Rough figures, taken from calculations and perturbed at random

monoclinic HfO2, complex of niobium replacing a hafnium atom and silicon replacing a hafnium atom; approximate HSE06; ε(+1/0) − E_V: 4.06 eV
4H-SiC, pair made of substitutional B on the Si site and substitutional vanadium on the Si site; approximate HSE06; (-/0) defect level above the top of the valence band: 1.98 eV